Estimated by a model fitted to DFT

ML-DFT-r2SCAN predicts that Ti hopping between interstitial positions in Si3N4 (P6_3/m) (β-phase, +4 charge state) has a migration barrier of 0.62 eV. ML-estimated DFT-HSE06 gives N hopping between interstitial positions in GaP (+1 charge state) a migration barrier of 1.59 eV. surrogate DFT-HSE06 gives La substituting for Y next to a Fe interstitial defect (La(Y)–Fe(i)) in cubic Y2O3 (Ia-3) an Eb (La(Y)⁰ + Fe(i)⁺¹ -> (La(Y)-Fe(i))⁺¹, isolated defects minus complex) of 0.08 eV. surrogate DFT-HSE06 gives As hopping between interstitial positions in AlLaO3 (R-3c) (rhombohedral, +1 charge state) a migration barrier of 1.39 eV.